README: all listed values are machine-learned estimates of what the stated method would give and should not be cited as calculations or measurements. Some random noise has been added.

The ML-HSE06 association energy (energy released on pairing, with all species neutral) for the nearest-neighbour configuration of In occupying one Te site and an extra Ni atom on the monolayer in monolayer MoTe2 is 1.3 eV.
Note that the ML-HSE06 neutral-pair binding energy for a single Si atom replacing S immediately neighbouring a vacancy left by a missing S atom in bulk 2H-MoS2 is 1.4 eV.
The ML-HSE06 functional places the pair binding energy (neutral charge states, negative if unbound) for Ni at an interstitial site immediately neighbouring a single Se atom replacing O in rutile SnO2 at about 0.4 eV.
In the ML-r2SCAN description of interstitial S located at the Si(001)/NbCo2Ga (relaxed from COD 1524143) boundary (remark: an idealized interface), the bulk-to-interface segregation energy is -1.5 eV.
ML-HSE06 puts the association energy (energy released on pairing, with all species neutral) for the Mo_i defect and the B_i defect in adjacent positions in the θ-Al2O3 lattice at 3.0 eV.
The binding energy (energy released when two neutral defects form a neutral pair) for a vacancy left by a missing O atom as a nearest neighbour of Au at a site normally held by Ge in GeO2 (P42/mnm), according to ML-HSE06, is 3.7 eV.
Checked the ML-r2SCAN+rVV10 relaxed separation work (lower of the values for leaving the impurity on the film or on the substrate) for the interface between Mo(110) and TaN-ended ε-Fe2N-type Ta2N(11-21) containing Cl at 2.0 atoms per nm² (remark: this method has passed no lab check, and failed one on pairs that react) and got about 2.80 J/m2.
The ML-HSE06 number for the binding energy (neutral pair relative to its separate neutral parts, positive if bound) of the Hf adatom with the Zr adatom as its nearest neighbour in monolayer MoSe2 is 2.00 eV.
For an extra Cl atom between lattice sites at the junction of HfMo2 and Si(110) (remark: an idealized interface), the ML-r2SCAN segregation energy (best interface site versus semiconductor bulk, negative values favour pile-up) is about -4.6 eV.
The interface segregation energy (lowest-energy interface site minus semiconductor bulk site) obtained with ML-r2SCAN for the O interstitial where Zn meets SiGe(110) (remark: an idealized interface) is -1.1 eV.
The table lists the ML-HSE06 total vacancy-dopant binding energy for a vacancy decorated with three Bi on adjacent substitutional sites in silicon (remark: all defects neutral) as 5.3 eV.
Turning to the nearest-neighbour pair of Mo occupying one In site and P substituting for Ga in InGaAs2, the ML-HSE06 pair stabilization energy (energy saved by combining two neutral defects into a neutral complex) amounts to about 1.1 eV.
